Ta₃SAu₄Br₃ in #156 / ML-GW (G0W0@r2SCAN) / estimated band gap 0.79 eV
Tc₂Se₃P in #162 / ML-DFT (r2SCAN) / bulk modulus 40.9 GPa